Surrogate-model predictions

ML-estimated DFT-HSE06 run on wurtzite aluminum nitride [No. 186], complex of Fe substituting for Al and interstitial K (Fe_{Al}–K_{i}) (remark: shallow levels aren't counted) finished: transition level above valence band (0/-1) = 5.54 eV
estimated DFT-HSE06 run on ferroelectric orthorhombic hafnia, complex of C substituting for Hf and Lu substituting for Hf (CHf–LuHf) (remark: shallow levels aren't counted) finished: transition level above valence band (-5/-6) = 5.91 eV
ML-estimated DFT-HSE06 run on β-silicon carbide, complex of P substituting for Si and Sc substituting for Si (PSi–ScSi) (remark: shallow levels aren't counted) finished: transition level above valence band (+1/0) = 0.11 eV
surrogate DFT-HSE06 run on sapphire (aluminum oxide), complex of C substituting for Al and Re substituting for Al (CAl–ReAl) (remark: shallow levels aren't counted) finished: transition level above valence band (-4/-5) = 7.58 eV
estimated DFT-HSE06 run on hexagonal boron nitride, complex of P substituting for B and S substituting for N (PB–SN) (remark: shallow levels aren't counted) finished: transition level above valence band (0/-1) = 3.79 eV
estimated DFT-HSE06 run on β-gallium(III) oxide [No. 12], complex of Al substituting for Ga and interstitial N (Al_{Ga}–N_{i}) (remark: shallow levels aren't counted) finished: transition level above valence band (+3/+2) = 0.22 eV